{"formula": "Se-doped Cu at 500 K", "xc": "ML-DFT-r2SCAN", "free energy of segregation to grain boundaries [eV]": -0.83}
{"formula": "Sn in Cu at 450 K", "xc": "ML-DFT-r2SCAN", "free energy of segregation to grain boundaries [eV]": -0.63}
{"formula": "Ca-doped Ru at 450 K", "xc": "ML-DFT-r2SCAN", "free energy of segregation to grain boundaries [eV]": -1.19}
{"formula": "P-doped Al at 400 K", "xc": "ML-DFT-r2SCAN", "free energy of segregation to grain boundaries [eV]": -0.63}
{"formula": "Rh-doped Al at 800 K", "xc": "ML-DFT-r2SCAN", "free energy of segregation to grain boundaries [eV]": -0.51}
{"formula": "Be-doped Ni at 800 K", "xc": "ML-DFT-r2SCAN", "free energy of segregation to grain boundaries [eV]": -0.38}
{"formula": "Au-doped Pt at 900 K", "xc": "ML-DFT-r2SCAN", "free energy of segregation to grain boundaries [eV]": -0.14}
{"formula": "Sb-doped Ni at 800 K", "xc": "ML-DFT-r2SCAN", "free energy of segregation to grain boundaries [eV]": -0.72}
{"formula": "In-doped Al at 900 K", "xc": "ML-DFT-r2SCAN", "free energy of segregation to grain boundaries [eV]": -0.49}
{"formula": "Os-doped Au at 700 K", "xc": "ML-DFT-r2SCAN", "free energy of segregation to grain boundaries [eV]": -0.10}
{"formula": "Br-doped Ta at 400 K", "xc": "ML-DFT-r2SCAN", "free energy of segregation to grain boundaries [eV]": -1.58}
{"formula": "N-doped Cu at 900 K", "xc": "ML-DFT-r2SCAN", "free energy of segregation to grain boundaries [eV]": -0.56}
{"formula": "Sb in Rh at 600 K", "xc": "ML-DFT-r2SCAN", "free energy of segregation to grain boundaries [eV]": -0.67}
{"formula": "La-doped Al at 650 K", "xc": "ML-DFT-r2SCAN", "free energy of segregation to grain boundaries [eV]": -1.80}
{"formula": "Ta in W at 600 K", "xc": "ML-DFT-r2SCAN", "free energy of segregation to grain boundaries [eV]": -0.22}
{"formula": "K-doped Ag at 600 K", "xc": "ML-DFT-r2SCAN", "free energy of segregation to grain boundaries [eV]": -0.82}